ML-r2SCAN predicts that Er$_3$Pt$_8$Ga$_4$ [Fm$\bar{3}$m] has an ε″ (interband, 0.75 eV) of 58.